triclinic Sb$_3$Ni$_2$MnO$_3$(PO$_4$)$_3$ (P$\bar{1}$, #2); ML-r2SCAN+U; predicted bandgap energy 3.03 eV
a-La$_{0.43}$Hf$_{0.31}$Al$_{0.26}$O$_{1.655}$; ML-r2SCAN with HSE06's shift (remark: a learned potential made the glass; this method failed a lab check); predicted Tauc optical gap 5.59 eV
ZrSi on ZnO(000-1); ML-r2SCAN with HSE06 band edges (remark: this method failed a lab check); electron Schottky barrier 0.13 eV
a-Sn$_{0.62}$Ga$_{0.19}$Hf$_{0.16}$Ta$_{0.03}$O$_{1.92}$; ML-r2SCAN+rVV10 (remark: a learned potential made the glass); Young's modulus E 132 GPa
monoclinic Fe$_5$Si$_3$O$_{12}$ (Cc, #9); ML-r2SCAN+U and HSE06; ε$_∞$ 3.82
single-layer PdSe$_2$ on a Sb(0001) electrode; ML-r2SCAN+rVV10 with HSE06 band edges (remark: this method failed a lab check); electron Schottky barrier 0.77 eV
amorphous Ga73Mg27 oxynitride with 9% N; ML-HSE06 (remark: a learned potential made the glass); predicted E$_{gap}$ (incl. tail states) 3.68 eV
film of NiS(02$\bar{2}$1) (R3m) on CuGaSe$_2$(103) (I$\bar{4}$2d); ML-r2SCAN+rVV10 with HSE06 band edges (remark: this method failed a lab check); electron Schottky barrier 0.81 eV
tetragonal LaTiSi (P4/nmm, #129); ML-HSE06; predicted bandgap energy 0.00 eV
LuCrRh2O6(10-10) surface (P-6m2), from the bulk band edges; ML-HSE06; ionisation energy 5.87 eV
bcc Ru, dilute Al dopant; ML-r2SCAN; solution energy relative to the elemental solute -1.14 eV
Sn (I41/amd), dilute Ag solute; ML-r2SCAN; solution energy relative to the elemental solute 0.42 eV
a-Hf$_{0.83}$Mg$_{0.17}$O$_x$N$_y$ (N/(N+O) = 0.33); ML-r2SCAN with HSE06's shift (remark: a learned potential made the glass; this method failed a lab check); predicted Tauc optical gap 3.64 eV
interface between Ag(111) and ZnWO$_4$(010); ML-r2SCAN+rVV10 with HSE06 band edges; electron Schottky barrier 0.68 eV
rhombohedral SrLu$_6$ (R$\bar{3}$, #148); ML-r2SCAN; plasma energy 1.91 eV
cubic MgZr$_3$AsN$_3$ (F$\bar{4}$3m, #216); ML-r2SCAN, quasi-harmonic to first order; α$_V$/3 at 300 K (r2SCAN) 7.9 10⁻⁶/K